A fitted model's guesses for materials that may not exist (not simulated directly).

compound	symmetry	method	hole mass [m_e]
YZr5Si5O20(VO4)	C222	ML-r2SCAN meta-GGA	4.4
triclinic Rb$_{2}$SiSe$_{3}$	P-1	ML-r2SCAN+rVV10	3.5